Machine-learning estimates, not calculations

crystal	space group	case	theory	remark	result
4H-SiC	P63mc	Ag on Si's site next to a vacancy of Si	surrogate HSE06	shallow levels aren't counted	(-2/-3) level measured from the valence band maximum 2.45 eV
theta-Al2O3	-	Ta on Al's site next to interstitial H	estimated HSE06	shallow levels aren't counted	0/-1 level relative to the VBM 5.91 eV